Surrogate-model predictions (not simulated directly).

ML-r2SCAN run on Ba2ErCu2Sn3Ru2 (space group No. 1) finished: highest phonon frequency = 217 cm-1
ML-r2SCAN run on FeAu3O6 (space group No. 12) finished: highest phonon frequency = 745 cm-1
ML-r2SCAN run on Cu3Ca(OH)6Cl2 (space group No. 166) finished: highest phonon frequency = 3646 cm-1
ML-r2SCAN run on RbZn(HSiO3)2Cl (space group No. 13) finished: highest phonon frequency = 3477 cm-1
ML-r²SCAN+U run on Fe4O3(AsO4)2 (space group P-1) finished: highest phonon frequency = 914 cm-1
ML-r2SCAN run on K3C(NO3)F6 (space group P63/mmc) finished: highest phonon frequency = 1644 cm-1
ML-r2SCAN run on Zr12InSi4Pt (space group No. 26) finished: highest phonon frequency = 342 cm-1
ML-r2SCAN run on CeGd2Ge2Ir (space group No. 8) finished: highest phonon frequency = 198 cm-1
ML-r²SCAN+U run on LaYCu2O5 (space group No. 1) finished: highest phonon frequency = 658 cm-1
ML-r²SCAN+rVV10 run on Bi2Te2S (space group R3m) finished: highest phonon frequency = 228 cm-1
ML-r²SCAN+U run on MgAl2Cd3Fe2O10 (space group P-1) finished: highest phonon frequency = 815 cm-1
ML-r2SCAN run on ZnCdAg4Ge2S8 (space group P-1) finished: highest phonon frequency = 413 cm-1
ML-r2SCAN run on Sr8Nb4Sb9N3 (space group No. 24) finished: highest phonon frequency = 753 cm-1
ML-r2SCAN run on Sr2LaRuO6 (space group No. 14) finished: highest phonon frequency = 714 cm-1
ML-r2SCAN run on K6PbO4 (space group No. 186) finished: highest phonon frequency = 455 cm-1
ML-r²SCAN+rVV10 run on CrPSe4 (space group No. 12) finished: highest phonon frequency = 479 cm-1
ML-r2SCAN run on Ba3(LaO3)2 (space group No. 167) finished: highest phonon frequency = 512 cm-1
ML-r2SCAN run on Zr6Co23 (space group Fm-3m) finished: highest phonon frequency = 321 cm-1
ML-r2SCAN run on Rh3AuSi4 (space group No. 11) finished: highest phonon frequency = 441 cm-1
ML-r2SCAN run on Sr2ScSbO6 (space group No. 2) finished: highest phonon frequency = 791 cm-1
ML-r2SCAN run on LaVH4 (space group No. 42) finished: highest phonon frequency = 1603 cm-1
ML-r2SCAN run on monoclinic SrBiO3 finished: highest phonon frequency = 578 cm-1
ML-r²SCAN+rVV10 run on Mg2Sn2TeSe3 (space group C2) finished: highest phonon frequency = 308 cm-1
ML-r2SCAN run on Rb2Ba2AgPN2O11 (space group No. 12) finished: highest phonon frequency = 1417 cm-1